NaFeMoO4Cl in No. 11 by ML-r²SCAN+U shifted to the HSE06 gap → birefringence value (Δn) at λ = 589 nm 0.079
BaNbAsO6 in No. 149 by ML-r2SCAN → C13 53 GPa
Sr5Ca2Al3VF27 in No. 60 by ML-r²SCAN shifted to the HSE06 gap → threshold energy for direct absorption of 10 per micrometer 7.69 eV
In0.0625Ga0.9375As0.8125P0.1875–GaAs heterointerface (substrate: In0.3125Al0.6875P(110)) by ML-HSE06 + spin-orbit coupling → estimated energy gap of In0.0625Ga0.9375As0.8125P0.1875 1.49 eV